Estimates, from a fitted model

Columns: ML-estimated total thermal conductivity [W/(cm K)]; ML-estimated Young modulus [GPa]; ML-estimated bulk modulus [GPa]
Ti8P9 0.173, 220, 130
Ca2Cd2As3 0.0173, 78, 53
Sm3Al5O12 0.083, 260, 180
BaBe2As2 0.0421, 100, 62
Bi14O20(SO4) 0.0094, 66, 57
Na2CoF5 0.0229, 55, 40
Al0.3B0.7N 0.382, 490, 270
ZnSb2S4 0.0117, 36, 25